Machine-learning estimates, not calculations

compound & space group & system & theory & remark & result \\
\hline
IGZO & #10 & (Ag_In + Si_O) complex, an ordered alloy & ML-predicted hybrid DFT (HSE06) & shallow levels aren't counted & transition level above valence band (+2/0) 2.22 eV \\
4H-silicon carbide & - & (F_C + Naᵢ) complex & surrogate hybrid DFT (HSE06) & shallow levels aren't counted & transition level above valence band (+4/+3) 0.34 eV \\
Cu2O & Pn-3m & Mo on Cu's site next to Re on Cu's site & estimated hybrid DFT (HSE06) & shallow levels aren't counted & transition level above valence band (+3/+2) 0.2 eV \\
alpha-quartz silica & - & (C_O + Oᵢ) complex & estimated hybrid DFT (HSE06) & shallow levels aren't counted & transition level above valence band (+1/0) 2.73 eV \\